Al3Ni2Pd [P63/mmc] | ML-r2SCAN | absorption of a small sphere in water (400 to 700 nm): 21.1 μm²/μm³
Mn2Al3Si3 [P21/c] | ML-r2SCAN | elastic constant (C66): 96.5 GPa
SrZn7Pd4O16 [P3], at 300 K | ML-r2SCAN | lattice thermal conductivity in 100 nm grains: 2.46 W/(m K)
Ba4I2Se3 [C2/m] | ML-HSE06 | estimated least direct gap with spin-orbit coupling: 3.30 eV
Au4H6O6 [P21] | ML-r2SCAN with spin–orbit coupling | conduction spin splitting: 26.0 meV
Mg3Ni28Sn3Zn14 [R-3m] | ML-r2SCAN | highest plasma frequency: 3.68 eV
CoCrFe2O14V2 [P-6m2] | ML-r2SCAN | magnetisation: 0.003 T
Cu3RbSe2 [C2/m], at 300 K | ML-r2SCAN+rVV10 | tunnelling percent of conductivity: 24.7